The following values are all machine-learning estimates of the named functional's results, rather than calculations or measurements. Some random noise has been added.

Using ML-predicted HSE06, we find that the capture energy (drop in energy on adding one neutral interstitial to the neutral cluster) for one W atom in an interstitial position added to a vacancy whose nearest neighbours include two B in Si is 4.2 eV.
For the segregation energy (minimum dopant energy over interface sites minus its energy within the semiconductor) for one Ge atom in place of a host Si atom at the Ta2Ni/Si(111) interface (remark: an idealized interface), the ML-predicted r2SCAN value is -0.2 eV.
Q: What is the ML-predicted HSE06 total neutral-cluster binding energy for a dopant-vacancy complex of composition Ga2Sn2V in Si (Fd-3m)? A: 4.5 eV.
Method: ML-predicted HSE06; property: pair dissociation energy (energy needed to split the neutral pair into isolated neutral defects); structure: the 1NN complex of substitutional Zr on the Ga site with interstitial B in β-Ga2O3; value: -0.4 eV.
The entry for substitutional Si on the Sn site and one Li atom in an interstitial position in adjacent positions in the rutile SnO2 lattice records the ML-predicted HSE06 neutral-state binding energy as about 0.5 eV.
Within ML-predicted r2SCAN, the relaxed separation work (lower of the values for leaving the impurity on the film or on the substrate) for RuAl(110) on β-gallia-type Al2O3(100) with N impurities at 7.2e14 cm⁻² trapped beneath the film (remark: not checked against measurements) comes to 0.3 J/m2.
For Na at a site normally held by Si in the first coordination shell of Re occupying one Si site in SiGe, ordered as zinc blende (the real alloy is random), the ML-predicted HSE06 binding energy (drop in energy from two distant neutral defects to one neutral pair) is 1.14 eV.
If you need the relaxed work of separation for an overlayer of Cd(0001) on rock salt-type CaO(110) with C at a dose of 8.0e14 cm^-2 at the buried interface (remark: not checked against measurements), ML-predicted r2SCAN gives 0.1 J/m2.
The predicted neutral complex binding energy for the Ta_Ge substitutional defect and interstitial Li in adjacent positions in the germanium lattice, using ML-predicted HSE06, is 0.3 eV.
When Zn at a site normally held by Si at the interface of Mg on Si(111) (remark: an idealized interface) is treated with ML-predicted r2SCAN, the segregation energy (minimum dopant energy over interface sites minus its energy within the semiconductor) is -1.97 eV.
The segregation energy (energy change on moving the dopant from inside the semiconductor to its most stable interface site) that ML-predicted r2SCAN assigns to an interface between V3Si and Ge(110) containing a single Zn interstitial (remark: an idealized interface) is -2.93 eV.
Estimated binding energy (neutral pair relative to its separate neutral parts, positive if bound) for an interstitial Ti atom as a nearest neighbour of an interstitial Au atom in AlN (ML-predicted HSE06): about 2.1 eV.
The entry for the nearest-neighbour pair of the Li_Sr substitutional defect and an extra C atom between lattice sites in SrTiO3 (remark: all defects neutral) records the ML-predicted HSE06 defect-pair binding energy as 2.44 eV.
What does ML-predicted HSE06 give for the binding energy (neutral pair relative to its separate neutral parts, positive if bound) of substitutional Sb on the As site and a single H interstitial side by side in BAs (F-43m)? 0.9 eV.
Using ML-predicted r2SCAN+rVV10, we find that the relaxed separation work for CuAu(101) in contact with 4H-type SiC(11-20) across an interface containing 3/4 ML of N (remark: this method failed its lab check) is 1.1 J/m2.
For Ti-ended Ti5Si3(0001) (Mn5Si3 structure) coated with Nb(110), with B at a coverage of 0.83 ML at the boundary (remark: not checked against measurements), the ML-predicted r2SCAN work of adhesion (energy per area to part the interface into relaxed surfaces, leaving the impurity where the energy is lower) is 4.3 J/m2.
Method: ML-predicted HSE06; property: defect-defect binding energy; structure: Cd at a site normally held by Sr and a single Fe atom replacing Sr on neighbouring sites in SrTiO3 (remark: all defects neutral); value: 0.7 eV.
Within the ML-predicted r2SCAN approximation, the film-substrate work of separation (including relaxation, with the impurity remaining on the surface where it is more stable) for an overlayer of Sn(100) on B-type pentoxide-type Ta2O5(100) with 5.6e14 F atoms per square centimetre at the buried interface (remark: not checked against measurements) takes the value 0.7 J/m².
